Approximate values from a learned model for real and hypothetical materials (not calculations):

[ML-r2SCAN+rVV10] Zn(0001) on MgTiO3(0001) (ilmenite structure) (remark: this method failed a lab check): work of separation = 0.7 J/m²
[ML-DFT (r2SCAN)] HfAg₂ (Cmcm), Hf–Ag exchange defect, charge: 0: energy to exchange two nearby atoms = 1.5 eV
[ML-DFT (r2SCAN)] a-Ti₀.₃₉Si₀.₃₉B₀.₂₂O₁.₁₅N₀.₄₉ (remark: a learned potential made the glass): static dielectric constant = 11
[ML-DFT (r2SCAN)] Sr4Pd2In3 (Pmn21): formation energy = -0.6 eV per atom
[ML-hybrid DFT (HSE06)] La₃CNBr₂ (R3m): estimated band gap = 1.4 eV
[an ML model of a dielectric-dependent hybrid with spin–orbit coupling] interface of β-AlGaO₃ with β-(InₓGa₁₋ₓ)₂O₃ (x = 0.125), (010) orientation, at the in-plane lattice constant of β-Al₀.₂₅Ga₁.₇₅O₃ (remark: this method failed a lab check): hole barrier from the first layer into the second = 0.0 eV
[an ML model of a dielectric-dependent hybrid with spin–orbit coupling] KTa0.5Sb0.5O3/BiAl0.25Sc0.75O3 on LaScO3(001) (remark: this method failed a lab check): electron barrier from the first layer into the second = -0.2 eV
[ML-DFT (r2SCAN)] C10H10CrO5S (P-1), (021) surface: surface energy = 0.1 J/m²
[ML-r2SCAN+rVV10] Cs₆HBr₅ (C2/m): hole mass = 20 m_e
[ML-DFT (r2SCAN)] Fe2P3O10Cl (Pmn21), (120) surface: ionization energy = 7.8 eV
[ML-r2SCAN+rVV10] Ba₅Y₁₀Ge₃Pd₅Au₁₀ (Cmmm): plasma frequency = 2.4 eV
[ML-r2SCAN+rVV10 with HSE06 band edges] Fm-3m MnO(100) on I41/a HfGeO4(112): valence offset (film less substrate) = 1.8 eV
[ML-hybrid DFT (HSE06)] BaLi₂Al₄Te₆Se₂ (P2₁/m): electronic permittivity = 5.6
[ML-RPBE] ZnIn₂SnH₄ (Pmn2₁), (110) surface: adsorption energy of CH3 by RPBE = 1.1 eV
[ML-DFT (r2SCAN)] RbGd2AgSe4 (P-42m): shear modulus = 23 GPa
[ML-r2SCAN+rVV10] Bi₄Ge₃O₁₂(110) on a monoclinic BiVO₄(111̄) substrate (remark: this method failed a lab check): work of separation = 0.9 J/m²
[ML-DFT (r2SCAN)] YZr₇Zn₁₆Au₈ (Fm3̄m): bulk modulus = 125 GPa
[ML-DFT-PBEsol] Lu2SbAl (P21/m), (100) surface: work function = 3.8 eV
[ML-DFT (r2SCAN)] amorphous Ta₁₆.₇Si₁₀.₈Sr₉.₇O₄₂.₈N₂₀.₁ (remark: a learned potential made the glass): estimated gap with tail states = 2.8 eV
[ML-r2SCAN+rVV10] YbSc2ZrS6 (C2/m): estimated band gap = 0.0 eV
[ML-DFT (r2SCAN)] MgRe₉Os₅₀ (P6̄2m): bulk modulus = 367 GPa
[ML-DFT (r2SCAN)] LaGdCoNi₃Ge₄ (P4̄m2): plasma frequency = 3.4 eV
[ML-r2SCAN+rVV10] AgHg2InS4 (I-42m) (remark: without LO-TO splitting): highest zone-center phonon = 310 cm⁻¹
[ML-RPBE] Pt₃Se₄ (R3̄m), (0001) surface: adsorption energy of O by RPBE = 2.1 eV